Estimates for ideal, clean interfaces

crystal  method  work of separation [J/m²]
Mo2GaC(0001) [P6_3/mmc]/HfB12(100) [Fm-3m]  surrogate r2SCAN+rVV10  5.2